Surrogate-model predictions

compound & method & remark & ideal work of separation [J m-2] \\
\hline
rhombohedral SmSI(0001) with a hexagonal K₃Sb(0001) overlayer & ML-r2SCAN+rVV10 & - & 0.41 \\
Pb(001)/LaOCl(001) (matlockite type) & ML-r2SCAN+rVV10 & this method failed a lab check: a work of adhesion's change between two substrates & 0.28 \\
C2/c Nb2O5(001) on C2/c Y2GeO5(20-1) & ML-r2SCAN+rVV10 & - & 1.92 \\
tetragonal HfO₂(001) with an AlB2-type YbSi₂(112̄1) overlayer & ML-r2SCAN+rVV10 & this method failed a lab check: work of separation & 1.13 \\
rhombohedral Sr₂NBr(0001) with an orthorhombic Pd₃S(001) overlayer & ML-r2SCAN+rVV10 & this method failed a lab check: work of separation & 0.54 \\
P-43m Cu3NbSe4(110) on Fd-3m ZnAl2O4(110) & ML-r2SCAN+rVV10 & - & 1.19 \\
rhombohedral KLaS₂(101̄4) with a bcc Li(111) overlayer & ML-r2SCAN+rVV10 & this method failed a lab check: work of separation & 0.62 \\
W(110)/B-ended MgB₂(0001) (aluminium diboride type) & ML-r2SCAN+rVV10 & this method has passed no lab check, and failed one on pairs that react & 6.46 \\